formula & symmetry & functional & remark & result \\
\hline
F-terminated diamond (100)/HfRh interface & - & ML-r2SCAN with HSE06 band edges & this method failed a lab check & n-type Schottky barrier height 0.56 eV \\
SrInPdSi₂ (strontium indium palladium silicide) & I4̄m2 & ML-DFT-r2SCAN & - & plasma energy 4.29 eV \\
amorphous Si₀.₈B₀.₂O₁.₃₈N₀.₃₅ on top of 4H-SiC & - & ML-r2SCAN with hybrid band edges & a learned potential made the glass; this method failed a lab check & conduction band offset (Si₀.₈B₀.₂O₁.₃₈N₀.₃₅ minus 4H-SiC) 2.97 eV \\
amorphous C10Te49Sb41 & - & ML-r2SCAN+rVV10 & a learned potential made the glass & Young's modulus of elasticity 22.5 GPa \\